| formula | symmetry | case | functional | ionisation energy [eV] |
|---|---|---|---|---|
| (041)-oriented orthorhombic Ca13In2P10 surface | Cmmm | from the bulk band edges | ML-HSE06 | 3.30 |
| (40-1)-oriented monoclinic CsIrO8P2 surface | C2/m | from the bulk band edges | ML-r2SCAN | 6.91 |
| (110)-oriented tetragonal AuLaOSe surface | P4bm | from the bulk band edges | ML-HSE06 | 4.90 |
| (110)-oriented tetragonal O3Y2 surface | P-421c | from the bulk band edges | ML-HSE06 | 5.97 |
| (100)-oriented tetragonal CGaN6Ta surface | P42nm | from the bulk band edges | ML-HSE06 | 7.35 |
| MgGa2SnP4 | I-42m | (001) surface, from the bulk band edges | ML-r²SCAN+rVV10 | 5.33 |
| (013)-oriented orthorhombic Fe2O5Zr surface | Fddd | from the bulk band edges | ML-r²SCAN+U | 6.57 |
| (001)-oriented tetragonal Mg2O4Si surface | I41/amd | from the bulk band edges | ML-HSE06 | 8.45 |
| CaMn2AsO4 | C2 | (110) surface, from the bulk band edges | ML-r2SCAN | 4.14 |
| (20-21)-oriented trigonal AlBe3CuO5 surface | P3m1 | from the bulk band edges | ML-HSE06 | 5.31 |
| (11-1)-oriented monoclinic Na5Sn3Tl surface | P21/c | from the bulk band edges | ML-HSE06 | 3.05 |
| Mg6Te5O | C2/m | (111) surface, from the bulk band edges | ML-r2SCAN | 5.16 |
| BaTcO3(SeO3) | P21/c | (11-1) surface, from the bulk band edges | ML-r2SCAN | 5.86 |
| (101)-oriented orthorhombic Cu4I2O surface | Ccce | from the bulk band edges | ML-r²SCAN+rVV10 | 4.82 |
| AgSbOS | Cc | (010) surface, from the bulk band edges | ML-r2SCAN | 5.51 |
| (10-14)-oriented rhombohedral Cl18LuRe6 surface | R-3 | from the bulk band edges | ML-r²SCAN+rVV10 | 6.50 |